Machine-learning estimates for known or invented materials.

compound  functional  remark  interface separation energy [J/m^2]
F-43m InP(100) on Fd-3m Ge(100), fit 3  ML-r2SCAN+rVV10  this method failed a lab check  1.89
Pnma NdRhO3(001) on P42/mnm MnF2(100)  ML-r2SCAN+rVV10  this method failed a lab check  1.83
rhombohedral NaLuS2(0001) on rhombohedral RbTmS2(0001)  ML-r2SCAN+rVV10  this method failed a lab check  1.28
orthorhombic CaAg(111) on rock-salt LiF(100)  ML-r2SCAN+rVV10  this method failed a lab check  0.32